# ML estimates for real and hypothetical materials (not first-principles results)

With ML-DFT-r2SCAN, we obtain for Ge$_2$AsPOs$_2$ (space group No. 6) (temperature: 300) an isotopically pure average lattice thermal conductivity at 300 K (r2SCAN, BTE) of 18.9 W/mK.
Calculations on Ta$_7$Ti$_7$Cu$_8$B$_2$O$_{46}$ (space group No. 102) (at 300 K) with ML-r2SCAN+U yield an isotopically pure κ$_{ph}$ of 4.7 W/mK.
With ML-DFT-r2SCAN, we obtain for Ge3Te5Se (space group P21/c) (temperature: 300) an isotopically pure average lattice thermal conductivity at 300 K (r2SCAN, BTE) of 0.58 W/mK.
Calculations on HgRe$_2$O$_8$ (space group No. 164) with ML-DFT-r2SCAN yield an isotopically pure average lattice thermal conductivity at 300 K (r2SCAN, BTE) of 1.13 W/mK.
Calculations on ScAg$_2$RhSe$_4$O$_{17}$ (space group No. 4) (at 300 K) with ML-DFT-r2SCAN yield an isotopically pure κ$_{ph}$ of 0.98 W/mK.
Calculations on MnO(OH) (space group No. 62) (at 300 K) with ML-r2SCAN+U yield an isotopically pure κ$_{ph}$ of 21.4 W/mK.
Calculations on Zn$_2$SiS$_4$ (space group No. 62) (at 300 K) with ML-DFT-r2SCAN yield an isotopically pure κ$_{ph}$ of 8.1 W/mK.
With ML-r2SCAN+U, we obtain for BaLa4Cr4FeO13 (space group P4/m) (at 300 K) an isotopically pure κ$_{ph}$ of 4.2 W/mK.
With ML-r2SCAN+rVV10, we obtain for AuAs$_2$ (space group No. 14) an isotopically pure average lattice thermal conductivity at 300 K (r2SCAN, BTE) of 3.7 W/mK.
Calculations on Ba2AgO3H (space group Imm2) (at 300 K) with ML-r2SCAN+U yield an isotopically pure κ$_{ph}$ of 1.87 W/mK.
Calculations on Zn$_2$SnSiP$_4$ (space group No. 82) (at 300 K) with ML-DFT-r2SCAN yield an isotopically pure κ$_{ph}$ of 28.7 W/mK.
Calculations on MnVW$_6$Se$_{16}$ (space group No. 38) (temperature: 300) with ML-r2SCAN+rVV10 yield an isotopically pure average lattice thermal conductivity at 300 K (r2SCAN, BTE) of 24.8 W/mK.
With ML-DFT-r2SCAN, we obtain for MgZnSn$_2$As$_4$ (space group No. 82) (at 300 K) an isotopically pure κ$_{ph}$ of 13.0 W/mK.
With ML-r2SCAN+U+rVV10, we obtain for NiCl$_2$ (space group No. 166) (at 300 K) an isotopically pure κ$_{ph}$ of 11.7 W/mK.
With ML-DFT-r2SCAN, we obtain for Li2In3MoS4O5 (space group I41/a) (at 300 K) an isotopically pure κ$_{ph}$ of 2.47 W/mK.
Calculations on MgHfS3 (space group C2/m) with ML-DFT-r2SCAN yield an isotopically pure average lattice thermal conductivity at 300 K (r2SCAN, BTE) of 3.8 W/mK.
With ML-DFT-r2SCAN, we obtain for CaCdO$_2$ (space group No. 15) (at 300 K) an isotopically pure κ$_{ph}$ of 7.4 W/mK.
Calculations on Na$_4$Cu$_3$FeO$_8$ (space group No. 166) (at 300 K) with ML-DFT-r2SCAN yield an isotopically pure κ$_{ph}$ of 12.5 W/mK.
With ML-r2SCAN+U, we obtain for Bi$_2$MnTiO$_6$ (space group No. 146) (at 300 K) an isotopically pure κ$_{ph}$ of 2.29 W/mK.
Calculations on AlBiMoO$_6$ (space group No. 64) (at 300 K) with ML-DFT-r2SCAN yield an isotopically pure κ$_{ph}$ of 3.12 W/mK.
With ML-r2SCAN+rVV10, we obtain for Cd3PoSe2 (space group Fdd2) an isotopically pure average lattice thermal conductivity at 300 K (r2SCAN, BTE) of 1.54 W/mK.
Calculations on AgBi$_2$CuSe$_4$ (space group No. 31) with ML-DFT-r2SCAN yield an isotopically pure average lattice thermal conductivity at 300 K (r2SCAN, BTE) of 0.59 W/mK.
Calculations on beta-HgB$_4$O$_7$ (at 300 K) with ML-DFT-r2SCAN yield an isotopically pure κ$_{ph}$ of 7.2 W/mK.
With ML-DFT-r2SCAN, we obtain for La$_4$VSn$_2$AsO$_{13}$ (space group No. 42) (at 300 K) an isotopically pure κ$_{ph}$ of 2.49 W/mK.
Calculations on Cs3SbS4 (space group Pnma) (at 300 K) with ML-r2SCAN+rVV10 yield an isotopically pure κ$_{ph}$ of 0.305 W/mK.
Calculations on SrInIO6 (space group Im-3) (temperature: 300) with ML-DFT-r2SCAN yield an isotopically pure average lattice thermal conductivity at 300 K (r2SCAN, BTE) of 6.0 W/mK.
With ML-DFT-r2SCAN, we obtain for Y$_3$GaO$_6$ (space group No. 154) an isotopically pure average lattice thermal conductivity at 300 K (r2SCAN, BTE) of 3.8 W/mK.
With ML-r2SCAN+rVV10, we obtain for Rb$_2$Hf$_2$TiAgO$_9$ (space group No. 186) an isotopically pure average lattice thermal conductivity at 300 K (r2SCAN, BTE) of 2.67 W/mK.
With ML-DFT-r2SCAN, we obtain for BeSiBiSe (space group No. 62) an isotopically pure average lattice thermal conductivity at 300 K (r2SCAN, BTE) of 9.8 W/mK.
Calculations on BiTaO4 (space group C2/m) (at 300 K) with ML-r2SCAN+U yield an isotopically pure κ$_{ph}$ of 2.55 W/mK.
With ML-DFT-r2SCAN, we obtain for Ba$_2$CePtO$_6$ (space group No. 225) (at 300 K) an isotopically pure κ$_{ph}$ of 5.8 W/mK.
With ML-DFT-r2SCAN, we obtain for AgScO2 (space group R-3m) (at 300 K) an isotopically pure κ$_{ph}$ of 22.8 W/mK.